Values estimated by a neural network for materials that may not exist (not simulated directly):

ML-r²SCAN with HSE06's shift predicts that amorphous Lu0.53Hf0.24Zr0.16Ge0.07O1.735 (remark: a learned potential made the glass; this method failed a lab check) has a predicted Tauc optical gap of 5.26 eV.
ML-r²SCAN with HSE06's shift predicts that amorphous Ge47Se35Te18 (remark: a learned potential made the glass; this method failed a lab check) has a predicted Tauc optical gap of 0.66 eV.